Learned estimates of DFT results for known or invented materials.

monoclinic Sr₂ScUS₆ in No. 14; ML-r²SCAN; Poisson ratio (ν) 0.285
orthorhombic V(O₂)F in No. 63; ML-r2SCAN+rVV10; Poisson ratio (ν) 0.191
Zr2TaSi2 in P4/mbm; ML-r²SCAN; Poisson ratio (ν) 0.216
HoMnSi in Pnma; ML-r²SCAN; Poisson ratio (ν) 0.215
orthorhombic BaSn₅ in No. 71; ML-r²SCAN; Poisson ratio (ν) 0.272
C10H11AgSO8 in P-1; ML-r2SCAN+rVV10; Poisson ratio (ν) 0.342
tetragonal HfNb₄Mo₅ in No. 123; ML-r²SCAN; Poisson ratio (ν) 0.370
orthorhombic Y₂Pd₂ZnAl in No. 72; ML-r²SCAN; Poisson ratio (ν) 0.394
monoclinic Y₂IrGe in No. 11; ML-r²SCAN; Poisson ratio (ν) 0.340
TmIrTe in F-43m; ML-r²SCAN; Poisson ratio (ν) 0.301
orthorhombic ScTiZnAl in No. 29; ML-r²SCAN; Poisson ratio (ν) 0.254
Hf2PtAsP in P63/mmc; ML-r²SCAN; Poisson ratio (ν) 0.338
orthorhombic RhNi₆Al in No. 69; ML-r²SCAN; Poisson ratio (ν) 0.310
Na2CaSnS5 in P1; ML-r²SCAN; Poisson ratio (ν) 0.274
monoclinic HfSc₂Ni₃PtAs₄ in No. 6; ML-r²SCAN; Poisson ratio (ν) 0.303
rhombohedral RbV₃(SO₄)₂(OH)₆ in No. 166; ML-r2SCAN+U; Poisson ratio (ν) 0.236
Sc3Sn in Pmmm; ML-r²SCAN; Poisson ratio (ν) 0.242
orthorhombic TiNbAu₂ in No. 59; ML-r²SCAN; Poisson ratio (ν) 0.351
monoclinic CaAgScS₃ in No. 11; ML-r2SCAN+rVV10; Poisson ratio (ν) 0.314
triclinic H₄TiO₄ in No. 2; ML-r²SCAN; Poisson ratio (ν) 0.284
cubic Li₇AsO₆ in No. 198; ML-r²SCAN; Poisson ratio (ν) 0.240
tetragonal CaBi₂Se₄ in No. 135; ML-r²SCAN; Poisson ratio (ν) 0.286
tetragonal Y₈Pt₈O₂₃ in No. 139; ML-r2SCAN+U; Poisson ratio (ν) 0.350
Hf12Al3Sn in P4/mmm; ML-r²SCAN; Poisson ratio (ν) 0.268